Approximate values from a learned model

C54-structured TiSi2(010)–Re(0001) interface by ML-r2SCAN+rVV10 (remark: this method failed a lab check) -> separation work 4.31 J/m^2
VN(001)–Pb(001) interface by ML-r2SCAN+rVV10 (remark: this method failed a lab check) -> separation work 0.79 J/m^2
Pb(111) on RuO2(110) (rutile structure) by ML-r2SCAN+rVV10 (remark: this method failed a lab check) -> separation work 1.51 J/m^2
W2C(101)–CuZn(110) interface by ML-r2SCAN+rVV10 (remark: this method failed a lab check) -> separation work 3.18 J/m^2
Ti-terminated TiB2(0001)–Cr(110) interface by ML-r2SCAN+rVV10 (remark: this method failed a lab check) -> separation work 4.75 J/m^2
BaO-terminated BaSnO3(001)–V(110) interface by ML-r2SCAN+rVV10 (remark: this method failed a lab check) -> separation work 1.33 J/m^2
Ta2Si(101)–TiN(001) interface by ML-r2SCAN+rVV10 (remark: this method failed a lab check) -> separation work 2.73 J/m^2
Zr-terminated Zr2SnC(0001)–Rh(001) interface by ML-r2SCAN+rVV10 (remark: this method failed a lab check) -> separation work 5.84 J/m^2
Sr2TiO4(001)–CoAl(110) interface by ML-r2SCAN+rVV10 (remark: this method failed a lab check) -> separation work 1.00 J/m^2
TiSi(210)–Cu(001) interface by ML-r2SCAN+rVV10 (remark: this method failed a lab check) -> separation work 3.04 J/m^2
Ni2B(112)–RuAl(110) interface by ML-r2SCAN+rVV10 (remark: this method failed a lab check) -> separation work 4.28 J/m^2
W(110) on SrVO3(110) (cubic perovskite structure) by ML-r2SCAN+rVV10 (remark: this method failed a lab check) -> separation work 2.32 J/m^2